A fitted model's guesses for materials that may not exist (not calculations):

ML-r2SCAN meta-GGA run on Ge₆Fe₇ (103) surface [No. 137] finished: surface energy per unit area = 1.3 J/m²
ML-r2SCAN meta-GGA run on Ca5Rh4 [Pnma], (001) surface finished: surface energy per unit area = 0.8 J/m²
ML-r2SCAN meta-GGA run on CuFe₅N₄ (110) surface [No. 36] finished: surface energy per unit area = 1.2 J/m²
ML-r²SCAN+rVV10 run on CuC10N2H8I2Cl2 [P-1], (1-10) surface finished: surface energy per unit area = 0.1 J/m²